Surrogate-model predictions

Tl(0001) [P6_3/mmc]/ZnGa2O4(100) [Fd-3m] junction by surrogate r2SCAN+rVV10 (remark: this method failed a lab check: work of separation) → separation work 0.9 J m⁻²